Estimated by a model fitted to DFT

surrogate HSE06 run on 2H-WSe2 (space group P63/mmc), O occupying one Se site next to the C_i defect finished: charge-conserving binding energy for O_Se(0) + C_i(0) → O_Se–C_i(0) = 0.62 eV
estimated HSE06 run on 4H-SiC, complex of rhenium substituting for silicon and silicon replacing a carbon atom finished: charge-conserving binding energy for Re_Si(+1) + Si_C(0) → Re_Si–Si_C(+1) = 1.04 eV
ML-estimated HSE06 run on bulk 2H-MoS2, complex of Al substituting for Mo and Ge at a Mo site finished: fixed-charge binding energy for Al_Mo(-2) + Ge_Mo(-1) → Al_Mo–Ge_Mo(-3) = -0.3 eV
ML-HSE06 run on zinc-blende InP (space group F-43m), Zr occupying one In site with the Ag_In substitutional defect as its nearest neighbour finished: neutral binding energy = 1.48 eV
ML-HSE06 run on bixbyite In2O3, Be on In's site next to K on In's site finished: binding energy of the complex formed via Be_In(0) + K_In(0) → Be_In–K_In(0) = 1.92 eV
ML-estimated HSE06 run on rutile TiO2, As_Ti-C_Ti complex finished: equilibrium binding energy at the host's own trapped hole's level = 0.43 eV
ML-estimated HSE06 run on hexagonal La2O3, one Ti atom in place of a host La atom as a nearest neighbour of a single O vacancy finished: neutral-state association energy = 0.22 eV
surrogate HSE06 run on wurtzite GaN, Y substituting for Ga in the first coordination shell of Y at a site normally held by Ga finished: complex binding energy for total charge 0 = -0.11 eV
ML-estimated HSE06 run on CaF2 (space group Fm-3m), Mo occupying one Ca site paired with substitutional Mg on the Ca site at nearest-neighbour distance finished: stabilization energy of the pair in Mg_Ca(-1) + Mo_Ca(-2) → Mg_Ca–Mo_Ca(-3) = 0.2 eV
ML-estimated HSE06 run on zinc-blende GaAs, Ti on Ga's site next to a vacancy of Ga finished: binding energy (positive if they attract) (Ti_Ga(+1) + v_Ga(-2) → Ti_Ga–v_Ga(-1)) = 0.81 eV
ML-predicted HSE06 run on β-Si3N4 (space group P63/m), Sc at a site normally held by Si immediately neighbouring a single Re atom replacing Si finished: complex binding energy for total charge 0 = 0.75 eV
ML-predicted HSE06 run on SiGe, ordered as zinc blende (the real alloy is random), complex of ruthenium on the silicon site and an extra, interstitial nitrogen atom finished: binding energy of the pair in charge state -1 = 0.83 eV
ML-estimated HSE06 run on rhombohedral LaAlO3, Fe_i interstitial beside a Mg_Al substitution finished: binding energy (positive if they attract) (Fermi level at the valence band's top) = 0.52 eV
ML-HSE06 run on diamond-cubic Ge, O atom at an interstitial site beside a Be interstitial finished: neutral binding energy = 0.67 eV
ML-HSE06 run on wurtzite AlN (space group P63mc), Zn_Al substitution paired with a Cl_i interstitial finished: complex binding energy, Zn_Al(-1) + Cl_i(+1) → Zn_Al–Cl_i(0) = 1.14 eV
surrogate HSE06 run on zircon-type HfSiO4, Te on O's site next to a vacancy of Hf finished: binding energy of the complex formed via Te_O(0) + v_Hf(-2) → Te_O–v_Hf(-2) = 5.43 eV
estimated HSE06 run on diamond cubic Si (space group Fd-3m), Co on Si's site next to interstitial Li finished: binding energy (positive if they attract) (Co_Si(-1) + Li_i(+1) → Co_Si–Li_i(0)) = 0.8 eV
surrogate HSE06 run on α-Al2O3, Fe_Al-Mg_Al complex finished: charge-conserving binding energy for Fe_Al(-1) + Mg_Al(-1) → Fe_Al–Mg_Al(-2) = -0.41 eV
ML-predicted HSE06 run on HfZrO4 (space group Pc), O monovacancy and one Zr atom in place of a host O atom side by side, an ordered alloy finished: binding energy of the neutral pair = 1.25 eV
surrogate HSE06 run on monoclinic HfO2, lutetium on the hafnium site paired with a nitrogen atom occupying an oxygen site finished: pair binding energy (Lu_Hf(0) + N_O(+5) → Lu_Hf–N_O(+5)) = 1.25 eV
estimated HSE06 run on zinc-blende ZnSe, extra, interstitial Li atom beside Nb replacing a Zn atom finished: binding energy when E_F lies at the conduction band's bottom = 0.64 eV
ML-HSE06 run on diamond, Sn on the C site beside substitutional F on the C sublattice finished: association energy for F_C(+2) + Sn_C(0) → F_C–Sn_C(+2) = 3.23 eV
estimated HSE06 run on zinc-blende ZnTe, extra O atom between lattice sites with one Li atom in place of a host Zn atom as its nearest neighbour finished: binding energy (positive if they attract) (Li_Zn(-1) + O_i(+1) → Li_Zn–O_i(0)) = 0.72 eV
surrogate HSE06 run on CuAu-I ordered InGaAs2, Ba on the Ga sublattice with a vacant As site as its nearest neighbour, an ordered alloy finished: stabilization energy of the pair in Ba_Ga(+1) + v_As(+1) → Ba_Ga–v_As(+2) = 1.11 eV